# A fitted model's guesses for known or invented materials

Calculations on F12H36AgTlI12N4 in #2 with ML-r²SCAN+rVV10 yield an A^U of 1.01.
With ML-DFT (r2SCAN), we obtain for YCu2Si3 in #191 an A^U of 0.36.
Calculations on CaC(PO4)2 in C2/m with ML-DFT (r2SCAN) yield an A^U of 2.17.
With ML-DFT (r2SCAN), we obtain for SrRu2Si2 in #139 an A^U of 0.81.